Properties predicted by machine learning for materials that may not exist.

ML-r2SCAN+rVV10 with HSE06 band edges gives Fm-3m Ag(110) on P-3m1 MgI2(0001) (remark: this method failed a lab check) an Ec − EF at the interface of 0.82 eV.
ML-r2SCAN+rVV10 with HSE06 band edges predicts that a Pm-3m YPd3(110) contact on Fm-3m CdO(100) (remark: this method failed a lab check) has an Ec − EF at the interface of -0.96 eV.
ML-r2SCAN+rVV10 with HSE06 band edges gives a P-3m1 Ta2C(0001) contact on Pmn21 Ag3PSe4(110) (remark: this method failed a lab check) an Ec − EF at the interface of 0.83 eV.
ML-r2SCAN+rVV10 with HSE06 band edges gives a P42/mnm RuO2(100) contact on I4/mmm Ba2HfS4(001) (remark: this method failed a lab check) an Ec − EF at the interface of 0.26 eV.
ML-r2SCAN+rVV10 with HSE06 band edges gives a Cmcm ScGe2(010) contact on P6322 CaTa4O11(11-22) (remark: this method failed a lab check) an Ec − EF at the interface of 0.67 eV.
ML-r2SCAN+rVV10 with HSE06 band edges predicts that a Pm-3n V3Sn(111) contact on Cmcm La3TaO7(001), fit 2 (remark: this method failed a lab check) has an Ec − EF at the interface of 1.04 eV.
ML-r2SCAN+rVV10 with HSE06 band edges predicts that Fd-3m Bi2Ir2O7(100) on P21/c MgAs2(100) (remark: this method failed a lab check) has an Ec − EF at the interface of 0.70 eV.
ML-r2SCAN+rVV10 with HSE06 band edges predicts that an I41/amd Mo2N(001) contact on R-3m CuAlO2(01-12) (remark: this method failed a lab check) has an Ec − EF at the interface of 1.34 eV.
ML-r2SCAN+rVV10 with HSE06 band edges gives a P-3m1 Sb2Te(0001) contact on P-4m2 AlGaAs2(100) [zincblende (110)] (remark: this method failed a lab check) an Ec − EF at the interface of 1.09 eV.
ML-r2SCAN+rVV10 with HSE06 band edges gives a Fm-3m NiSi2(111) contact on R-3m NaN3(01-12) (remark: this method failed a lab check) an Ec − EF at the interface of 2.13 eV.
ML-r2SCAN+rVV10 with HSE06 band edges predicts that P21/c MoO2(100) on R-3 NiTiO3(0001) (remark: this method failed a lab check) has an Ec − EF at the interface of 1.62 eV.
ML-r2SCAN+rVV10 with HSE06 band edges predicts that a P63/mmc Ti(0001) contact on Ia-3 La2O3(110) (remark: this method failed a lab check) has an Ec − EF at the interface of 0.74 eV.
ML-r2SCAN+rVV10 with HSE06 band edges predicts that a P63/mmc Zr3Al3C5(0001) contact on F-43m ZnS(110) (remark: this method failed a lab check) has an Ec − EF at the interface of 1.21 eV.
ML-r2SCAN+rVV10 with HSE06 band edges predicts that a Pm-3m LaZn(100) contact on Cmc21 Zn2PN3(100), fit 2 (remark: this method failed a lab check) has an Ec − EF at the interface of 2.07 eV.
ML-r2SCAN+rVV10 with HSE06 band edges predicts that a Fm-3m Pd(110) contact on Fdd2 Sr3As4(110) (remark: this method failed a lab check) has an Ec − EF at the interface of 0.49 eV.
ML-r2SCAN+rVV10 with HSE06 band edges predicts that a Cmcm ZrSi2(010) contact on Pm-3m Na3OCl(100), fit 4 (remark: this method failed a lab check) has an Ec − EF at the interface of 0.18 eV.